1. monoclinic YMn2GaPb2F22 (space group P2/m), vacant F site (Va_F): ML-DD-RSH-CAM (remark: further charges may be stable) (+1/0) thermodynamic transition level above the valence band edge 4.26 eV
2. pyrochlore lutetium stannate, C$_{\mathrm{O}}$: ML-r2SCAN with HSE06 band edges (remark: further charges may be stable) (+1/0) thermodynamic transition level above the valence band edge 2.91 eV
3. sodium zinc phosphate (space group P2$_{1}$/c), Mg$_{\mathrm{Na}}$: ML-r2SCAN with HSE06 band edges (remark: further charges may be stable) (+1/0) thermodynamic transition level above the valence band edge 5.12 eV
4. Al$_{8}$Si$_{3}$C$_{9}$ (space group R-3), B$_{\mathrm{C}}$: ML-r2SCAN with HSE06 band edges (remark: further charges may be stable) (+1/0) thermodynamic transition level above the valence band edge 0.16 eV
5. zirconium disulfide (space group R-3m), Nb$_{\mathrm{Zr}}$: ML-HSE06 hybrid DFT (remark: further charges may be stable) (+1/0) thermodynamic transition level above the valence band edge 1.02 eV
6. SrAs (space group P-62m), V$_{\mathrm{As}}$: ML-r2SCAN+rVV10 with HSE06 band edges (remark: further charges may be stable) (+1/0) thermodynamic transition level above the valence band edge 0.49 eV
7. Sr$_{3}$B$_{2}$S$_{6}$ (space group C2/c), C$_{\mathrm{S}}$: ML-HSE06 hybrid DFT (remark: further charges may be stable) (+1/0) thermodynamic transition level above the valence band edge 1.38 eV
8. alpha-germanium nitride, P$_{\mathrm{Ge}}$: ML-DD-RSH-CAM (remark: further charges may be stable) (+1/0) thermodynamic transition level above the valence band edge 4.28 eV
9. C (space group Fd-3m), B on C's site: ML-r2SCAN meta-GGA (remark: further charges may be stable) (+1/0) thermodynamic transition level above the valence band edge 0.01 eV
10. RhPSe (space group P213), Br on Se's site: ML-DD-RSH-CAM (remark: further charges may be stable) (+1/0) thermodynamic transition level above the valence band edge 1.71 eV
11. Mo$_{2}$SeS$_{3}$ (space group P3m1), As$_{\mathrm{S}}$: ML-HSE06 hybrid DFT (remark: further charges may be stable) (+1/0) thermodynamic transition level above the valence band edge 0.01 eV
12. Ni$_{3}$ZrSi$_{2}$O$_{9}$ (space group P2$_{1}$/c), Mn$_{\mathrm{Ni}}$: ML-HSE06 hybrid DFT (remark: further charges may be stable) (+1/0) thermodynamic transition level above the valence band edge 1.69 eV
13. beryllium oxide (space group P6$_{3}$mc), As$_{\mathrm{O}}$: ML-r2SCAN with HSE06 band edges (remark: further charges may be stable) (+1/0) thermodynamic transition level above the valence band edge 3.39 eV
14. HfV2O7 (space group Pa-3), Mo on V's site: ML-DD-RSH-CAM (remark: further charges may be stable) (+1/0) thermodynamic transition level above the valence band edge 4.20 eV
15. silicon nitride (space group P6$_{3}$/m), C$_{\mathrm{N}}$: ML-HSE06 hybrid DFT (remark: further charges may be stable) (+1/0) thermodynamic transition level above the valence band edge 0.97 eV
16. Ba$_{2}$SrO$_{3}$ (space group Immm), Tb$_{\mathrm{Sr}}$: ML-r2SCAN with HSE06 band edges (remark: further charges may be stable; 4f levels left out) (+1/0) thermodynamic transition level above the valence band edge 3.53 eV
17. Mg$_{2}$SnSiP$_{4}$ (space group I-4), Pt$_{\mathrm{Si}}$: ML-HSE06 hybrid DFT (remark: further charges may be stable) (+1/0) thermodynamic transition level above the valence band edge 0.63 eV
18. cesium hydroxide (space group Pnma), N$_{\mathrm{O}}$: ML-HSE06 hybrid DFT (remark: further charges may be stable) (+1/0) thermodynamic transition level above the valence band edge 1.42 eV
19. tin diselenide (space group P-3m1), H$_{\mathrm{i}}$: ML-r2SCAN+rVV10 with HSE06 band edges (remark: further charges may be stable) (+1/0) thermodynamic transition level above the valence band edge 1.28 eV
20. LiRaN (space group P2$_{1}$3), H$_{\mathrm{i}}$: ML-DD-RSH-CAM (remark: further charges may be stable) (+1/0) thermodynamic transition level above the valence band edge 1.83 eV
21. Bi$_{2}$O$_{2}$(SeO$_{3}$) (space group Aem2), H$_{\mathrm{i}}$: ML-r2SCAN+rVV10 with HSE06 band edges (remark: further charges may be stable) (+1/0) thermodynamic transition level above the valence band edge 2.97 eV
22. BaMg2P2 (space group P-3m1), C on P's site: ML-r2SCAN+rVV10 with HSE06 band edges (remark: further charges may be stable) (+1/0) thermodynamic transition level above the valence band edge 0.20 eV
23. Lu$_{2}$ZrO$_{5}$ (space group Cmcm), Nb$_{\mathrm{Zr}}$: ML-DD-RSH-CAM (remark: further charges may be stable) (+1/0) thermodynamic transition level above the valence band edge 4.91 eV
24. CdSnAsP (space group I2$_{1}$2$_{1}$2$_{1}$), Sb$_{\mathrm{Sn}}$: ML-r2SCAN+rVV10 with HSE06 band edges (remark: further charges may be stable) (+1/0) thermodynamic transition level above the valence band edge 0.73 eV